Estimates for ideal, clean interfaces

Q: What does surrogate r2SCAN+rVV10 give for tungsten carbide (10$\bar{1}$0) on a diyttrium carbide (10$\bar{1}$4) substrate?
A: The work of interfacial separation is 3.19 J/m².

Q: What does surrogate r2SCAN+rVV10 give for Fd-3m LaMg2(111) on Pnma BaCO3(001) (remark: this method failed a lab check: work of separation)?
A: The work of interfacial separation is 0.87 J/m².

Task: estimate the surrogate r2SCAN+rVV10 result for strontium hafnate (101) on a thorium oxysulfide (001) substrate.
Answer: work of interfacial separation 1 J/m²

Task: estimate the surrogate r2SCAN+rVV10 result for Ca$_{2}$Ga$_{2}$O$_{5}$(010) on a ruthenium diphosphide (010) substrate.
Answer: work of interfacial separation 1.36 J/m²

Task: estimate the surrogate r2SCAN+rVV10 result for Ti$_{2}$Se(010) on a titanium ditelluride (0001) substrate.
Answer: work of interfacial separation 1.3 J/m²

Q: What does surrogate r2SCAN+rVV10 give for Ba$_{3}$SnO(100) on a LaCuO$_{2}$(01$\bar{1}$2) substrate (remark: this method failed a lab check: work of separation)?
A: The work of interfacial separation is 1.01 J/m².

Q: What does surrogate r2SCAN+rVV10 give for tantalum disilicide (10$\bar{1}$1) on a CoPt(101) substrate?
A: The work of interfacial separation is 3.88 J/m².

Q: What does surrogate r2SCAN+rVV10 give for cesium(100) on a titanium monoxide (20$\bar{1}$) substrate?
A: The work of interfacial separation is 0.63 J/m².

Task: estimate the surrogate r2SCAN+rVV10 result for LiZn(111) on a vanadium dihydride (110) substrate.
Answer: work of interfacial separation 1.67 J/m²

Task: estimate the surrogate r2SCAN+rVV10 result for I-42d CuInS2(101) on F-43m ZnSe(110).
Answer: work of interfacial separation 0.39 J/m²

Q: What does surrogate r2SCAN+rVV10 give for P63/mmc Re(0001) on Cmcm ZrSi2(021)?
A: The work of interfacial separation is 4.32 J/m².

Q: What does surrogate r2SCAN+rVV10 give for P-31c Ti3O(10-10) on Pm-3m ErMg(110)?
A: The work of interfacial separation is 2.65 J/m².